Surrogate-model predictions

Q: What does ML-r²SCAN+rVV10 give for hexagonal Zr5Si3(10-10) deposited on rock-salt terbium arsenide (100)?
A: The work of separation (WoS) is 2.28 J/m².

Task: estimate the ML-r²SCAN+rVV10 result for the tantalum nitride (110) (rock salt type)–strontium(111) interface (remark: this method has passed no lab check, and failed one on pairs that react).
Answer: interfacial cleavage energy 2.54 J/m²

Q: What does ML-r²SCAN+rVV10 give for cubic ruthenium aluminide (110) deposited on orthorhombic platinum digermanide (010)?
A: The work of separation (WoS) is 3.03 J/m².

Q: What does ML-r²SCAN+rVV10 give for tetragonal Hf5Te4(110) deposited on palmierite-type strontium orthovanadate (01-12) (remark: this method failed a lab check: work of separation)?
A: The work of separation (WoS) is 1.07 J/m².

Task: estimate the ML-r²SCAN+rVV10 result for cubic scandium trialuminide (111) deposited on hexagonal Ta2AlC(0001).
Answer: work of separation (WoS) 4.04 J/m²

Q: What does ML-r²SCAN+rVV10 give for Pm-3m Fe4N(100) on F-43m GaN(110) (remark: this method failed a lab check: work of separation)?
A: The work of separation (WoS) is 3.14 J/m².

Task: estimate the ML-r²SCAN+rVV10 result for orthorhombic Cu3Sn(001) deposited on hexagonal LaCu2(0001).
Answer: work of separation (WoS) 2.26 J/m²

Task: estimate the ML-r²SCAN+rVV10 result for I-42d MgGeAs2(110) on Pna21 BiInO3(100).
Answer: work of separation (WoS) 1.39 J/m²

Task: estimate the ML-r²SCAN+rVV10 result for cubic nickel monoaluminide (110) deposited on rock-salt terbium monotelluride (100).
Answer: work of separation (WoS) 1.32 J/m²

Q: What does ML-r²SCAN+rVV10 give for I4/mmm NbPd3(112) on I41/amd BaCu2O2(100) (remark: this method failed a lab check: work of separation)?
A: The work of separation (WoS) is 2.29 J/m².

Q: What does ML-r²SCAN+rVV10 give for D03 triiron aluminide (100) deposited on hexagonal tantalum disilicide (0001)?
A: The work of separation (WoS) is 4.49 J/m².

Task: estimate the ML-r²SCAN+rVV10 result for tetragonal CdZnTe2(001) [zincblende (100)] deposited on cubic boron phosphide (100).
Answer: work of separation (WoS) 1.49 J/m²

Q: What does ML-r²SCAN+rVV10 give for P-31m Ta2N(0001) on R-3m TlSbTe2(01-12) (remark: this method failed a lab check: work of separation)?
A: The work of separation (WoS) is 2.61 J/m².

Q: What does ML-r²SCAN+rVV10 give for trigonal tin diselenide (0001) deposited on rhombohedral thallium antimony telluride (0001)?
A: The work of separation (WoS) is 0.27 J/m².

Task: estimate the ML-r²SCAN+rVV10 result for silica(100) [P41212] deposited on tetragonal strontium hydride chloride (001).
Answer: work of separation (WoS) 1.04 J/m²

Task: estimate the ML-r²SCAN+rVV10 result for tetragonal tin(100) deposited on cubic silver oxide (110) (remark: this method failed a lab check: work of separation).
Answer: work of separation (WoS) 1.82 J/m²

Q: What does ML-r²SCAN+rVV10 give for hexagonal magnesium diboride (10-10) deposited on monoclinic yttrium oxyorthogermanate (20-1) (remark: this method failed a lab check: work of separation)?
A: The work of separation (WoS) is 2.4 J/m².

Task: estimate the ML-r²SCAN+rVV10 result for cubic lead sulfide (110) deposited on monoclinic bismuth diselenide (100).
Answer: work of separation (WoS) 0.82 J/m²

Task: estimate the ML-r²SCAN+rVV10 result for R-3c Cr2O3(0001) on P42/nmc ZrO2(001).
Answer: work of separation (WoS) 1.16 J/m²

Task: estimate the ML-r²SCAN+rVV10 result for tetragonal tantalum tetratelluride (110) deposited on cubic lanthanum monotelluride (100).
Answer: work of separation (WoS) 1.06 J/m²

Q: What does ML-r²SCAN+rVV10 give for La(001) on MgSiN2(100) (β-NaFeO2 structure) (remark: this method failed its lab check)?
A: The interfacial cleavage energy is 2.04 J/m².

Q: What does ML-r²SCAN+rVV10 give for rhombohedral BiAlO3(11-20) deposited on rhombohedral calcium cyanamide (01-12)?
A: The work of separation (WoS) is 1.36 J/m².

Q: What does ML-r²SCAN+rVV10 give for orthorhombic dimolybdenum carbide (010) deposited on tetragonal TiGa3(101)?
A: The work of separation (WoS) is 4.11 J/m².

Task: estimate the ML-r²SCAN+rVV10 result for cubic Laves phase PrPt2(110) deposited on L12 VRh3(110).
Answer: work of separation (WoS) 4.38 J/m²

Q: What does ML-r²SCAN+rVV10 give for I4/mmm Gd2BiO2(103) on Pm-3m AuZn(110)?
A: The work of separation (WoS) is 1.17 J/m².

Task: estimate the ML-r²SCAN+rVV10 result for Fm-3m Au(100) on P63/mmc Ti2GaN(0001).
Answer: work of separation (WoS) 4.45 J/m²

Q: What does ML-r²SCAN+rVV10 give for cubic praseodymium hexaboride (111) deposited on tetragonal tetrapalladium sulfide (100)?
A: The work of separation (WoS) is 3.12 J/m².

Q: What does ML-r²SCAN+rVV10 give for P63/mmc AgCoO2(0001) on R-3 La4Ti3O12(0001)?
A: The work of separation (WoS) is 1.3 J/m².

Task: estimate the ML-r²SCAN+rVV10 result for fluorite-type PtIn2(111) deposited on rock-salt holmium monosulfide (100).
Answer: work of separation (WoS) 1.33 J/m²

Q: What does ML-r²SCAN+rVV10 give for tetragonal trinickel phosphide (100) deposited on tetragonal tungsten disilicide (001)?
A: The work of separation (WoS) is 3.71 J/m².

Q: What does ML-r²SCAN+rVV10 give for hexagonal Nb3S4(10-10) deposited on rock-salt mercury polonide (100)?
A: The work of separation (WoS) is 1.42 J/m².

Task: estimate the ML-r²SCAN+rVV10 result for tetragonal dicobalt boride (101) deposited on tetragonal pentatungsten trisilicide (110).
Answer: work of separation (WoS) 4.99 J/m²